Task: estimate the ML-r2SCAN+rVV10 shifted to the HSE06 gap result for Ra4Mn2Rh2S9 in P-1.
Answer: birefringence at a wavelength of 589 nm 0.7

Task: estimate the ML-r2SCAN shifted to the HSE06 gap result for Sr2Sc2Au2Se3S3 in P-4m2.
Answer: birefringence at a wavelength of 589 nm 0.17

Q: What does ML-r2SCAN shifted to the HSE06 gap give for LaBaH5 in Cc?
A: The birefringence at a wavelength of 589 nm is 0.07.

Task: estimate the ML-r2SCAN shifted to the HSE06 gap result for Ca3H5Br in Cmcm.
Answer: birefringence at a wavelength of 589 nm 0.03

Task: estimate the ML-r2SCAN shifted to the HSE06 gap result for SrBi2O4 in Pnma.
Answer: birefringence at a wavelength of 589 nm 0.12

Q: What does ML-r2SCAN+rVV10 shifted to the HSE06 gap give for Fr2Tl3Cl5 in C2/m?
A: The birefringence at a wavelength of 589 nm is 0.04.

Q: What does ML-r2SCAN+rVV10 shifted to the HSE06 gap give for K3Bi3ZrS8 in R-3m?
A: The birefringence at a wavelength of 589 nm is 0.5.

Task: estimate the ML-r2SCAN+rVV10 shifted to the HSE06 gap result for CsLiCeF6 in P-31c.
Answer: birefringence at a wavelength of 589 nm 0.03

Q: What does ML-r2SCAN+rVV10 shifted to the HSE06 gap give for La2ZnSnSe5 in Cmc2_1?
A: The birefringence at a wavelength of 589 nm is 0.20.

Task: estimate the ML-r2SCAN shifted to the HSE06 gap result for K2I4O11 in P2_1/c.
Answer: birefringence at a wavelength of 589 nm 0.12

Q: What does ML-r2SCAN shifted to the HSE06 gap give for BiTaSnO6 in P-31c?
A: The birefringence at a wavelength of 589 nm is 0.04.

Task: estimate the ML-r2SCAN+rVV10 shifted to the HSE06 gap result for Cs6Be3Sn3Te14 in Pbca.
Answer: birefringence at a wavelength of 589 nm 0.6

Q: What does ML-r2SCAN+rVV10 shifted to the HSE06 gap give for Ge3H5N7O7 in Pc?
A: The birefringence at a wavelength of 589 nm is 0.09.

Q: What does ML-r2SCAN+rVV10 shifted to the HSE06 gap give for C10H18N8S2 in C2/c?
A: The birefringence at a wavelength of 589 nm is 0.24.

Task: estimate the ML-r2SCAN+U+rVV10 shifted to the HSE06 gap result for FrSnVCl6 in P312.
Answer: birefringence at a wavelength of 589 nm 0.25

Task: estimate the ML-r2SCAN shifted to the HSE06 gap result for RbKTcH9 in Pnma.
Answer: birefringence at a wavelength of 589 nm 0.008

Q: What does ML-r2SCAN+U shifted to the HSE06 gap give for FePtInO5 in R3m?
A: The birefringence at a wavelength of 589 nm is 0.11.

Q: What does ML-r2SCAN+rVV10 shifted to the HSE06 gap give for C10H10N4O4Re2 in P2_1/c?
A: The birefringence at a wavelength of 589 nm is 0.18.

Q: What does ML-r2SCAN+rVV10 shifted to the HSE06 gap give for MnTe4I6 in P-1?
A: The birefringence at a wavelength of 589 nm is 0.8.

Task: estimate the ML-r2SCAN+rVV10 shifted to the HSE06 gap result for Rb4AgInSb2 in C2/m.
Answer: birefringence at a wavelength of 589 nm 1.5

Task: estimate the ML-r2SCAN+rVV10 shifted to the HSE06 gap result for C12H18N4O2 in C2/c.
Answer: birefringence at a wavelength of 589 nm 0.3

Q: What does ML-r2SCAN shifted to the HSE06 gap give for Rb2Zn5As4 in Cmcm?
A: The birefringence at a wavelength of 589 nm is 0.3.

Task: estimate the ML-r2SCAN shifted to the HSE06 gap result for RbScBa2Cl8 in P-1.
Answer: birefringence at a wavelength of 589 nm 0.03

Q: What does ML-r2SCAN shifted to the HSE06 gap give for SrMgTiO4 in I4mm?
A: The birefringence at a wavelength of 589 nm is 0.04.

Task: estimate the ML-r2SCAN+U+rVV10 shifted to the HSE06 gap result for ZnCrGeF6 in P1.
Answer: birefringence at a wavelength of 589 nm 0.06

Task: estimate the ML-r2SCAN+rVV10 shifted to the HSE06 gap result for CsAg2ScCl6 in R3.
Answer: birefringence at a wavelength of 589 nm 0.010

Q: What does ML-r2SCAN+rVV10 shifted to the HSE06 gap give for MgCdGeTe4 in P3?
A: The birefringence at a wavelength of 589 nm is 0.19.

Task: estimate the ML-r2SCAN+rVV10 shifted to the HSE06 gap result for C12H7N2O7Pr in Cc.
Answer: birefringence at a wavelength of 589 nm 0.4

Task: estimate the ML-r2SCAN+U shifted to the HSE06 gap result for BaCoF5 in P2_1/c.
Answer: birefringence at a wavelength of 589 nm 0.05

Task: estimate the ML-r2SCAN+rVV10 shifted to the HSE06 gap result for B12H7I3O in P21.
Answer: birefringence at a wavelength of 589 nm 0.10

Q: What does ML-r2SCAN+rVV10 shifted to the HSE06 gap give for C14H26N2O12Mg in P-1?
A: The birefringence at a wavelength of 589 nm is 0.3.

Task: estimate the ML-r2SCAN shifted to the HSE06 gap with spin–orbit coupling result for Rb3AcBi2O6 in C2/m.
Answer: birefringence at a wavelength of 589 nm 0.13